| Formula | Symmetry | Method | ε$_{s}$ |
|---|---|---|---|
| SbO(PO$_{4}$) | No. 129 | ML-HSE | 7.4 |
| Rb$_{2}$ZrBr$_{6}$ | No. 225 | ML-r2SCAN and r2SCAN+rVV10 | 7.6 |
| maximum microcline (KAlSi$_{3}$O$_{8}$) | - | ML-r²SCAN | 5.53 |
| RbRa$_{2}$ScSn$_{2}$O$_{6}$ | No. 2 | ML-r²SCAN | 15.2 |
| LuCuO3 | P21/c | ML-r2SCAN+U | 16.1 |
| C$_{11}$H$_{14}$O$_{3}$S$_{2}$ | No. 4 | ML-r²SCAN | 3.76 |
| SnAs$_{4}$HClO$_{7}$ | No. 121 | ML-r²SCAN | 11.0 |
| KCa(ZrO$_{3}$)F | No. 26 | ML-r2SCAN and HSE06 | 16.7 |